Output of a DFT surrogate for known or invented materials

crystal & theory & remark & Young's modulus (Y) [GPa] \\
\hline
Ta$_{62}$Ni$_{15}$W$_{5}$Si$_{18}$ glass & ML-r2SCAN & a learned potential made the glass; the modulus is about 15% above a fully relaxed glass's & 180 \\